Surrogate-model predictions (not simulated directly):

At the ML-r²SCAN level, a Re contact on AlGaAs2(001) shows a specific interface energy γi of 1.6 J/m2.
According to ML-r²SCAN, a Pt3Pb contact on Ge(110) has a specific interface energy γi of -1.0 J/m2.
According to ML-r²SCAN, a ZrRu2 contact on Ga2AsP(110) has a specific interface energy γi of 0.3 J/m2.
At the ML-r²SCAN level, a PtGe2 contact on SiGe(001) shows a specific interface energy γi of 0.7 J/m2.
At the ML-r²SCAN level, Ag3Sb on β-Ga2O3(001) shows a specific interface energy γi of 1.4 J/m2.
According to ML-r²SCAN, La5Si3 on 4H-SiC(0001) has a specific interface energy γi of 1.5 J/m2.
At the ML-r²SCAN level, a V2Ga5 contact on InGaAs2(110) shows a specific interface energy γi of 1.0 J/m2.
According to ML-r²SCAN, an YS contact on Si(111) has a specific interface energy γi of 0.5 J/m2.
At the ML-r²SCAN level, a NbB2 contact on AlGaSb2(110) shows a specific interface energy γi of 1.2 J/m2.
At the ML-r²SCAN level, an Yb3Si5 contact on H-terminated diamond(001) shows a specific interface energy γi of 1.7 J/m2.
At the ML-r²SCAN level, a NbB2 contact on H-terminated diamond(111) shows a specific interface energy γi of 1.3 J/m2.
At the ML-r²SCAN level, a CoSi contact on ZnO(0001) shows a specific interface energy γi of 0.9 J/m2.
According to ML-r²SCAN, a Ti2Cu3 contact on AlN(0001) has a specific interface energy γi of 1.8 J/m2.
At the ML-r²SCAN level, a PdCoO2 contact on CdTe(001) shows a specific interface energy γi of -1.3 J/m2.
According to ML-r²SCAN, a Nb3Os contact on InAlAs2(110) has a specific interface energy γi of 0.9 J/m2.
At the ML-r²SCAN level, a PdSn3 contact on Si(111), with interfacial W shows a specific interface energy γi of 0.8 J/m2.